Neural-network predictions for possibly hypothetical materials:

[ML-HSE06+SOC] interface of Sn0.03125Si0.96875 with Ge0.625Si0.375, (001) orientation, at the in-plane lattice constant of Si0.03Ge0.97 (remark: this method failed a lab check): valence band offset (Si0.96875Sn0.03125 relative to Si0.375Ge0.625) = -0.26 eV
[ML-r2SCAN] Y12In3Ge4N17 (space group P-3m1), (10-10) surface: work function φ = 3.22 eV
[ML-r2SCAN] Na2Mg3Te4 (space group C222): clamped-ion dielectric permittivity ε(∞) = 4.91
[ML-r²SCAN+rVV10 with HSE06 band edges] rutile RuO2 (100) deposited on zinc-blende CaSe (110) (remark: this method failed a lab check): E_c − E_F at the interface = 2.48 eV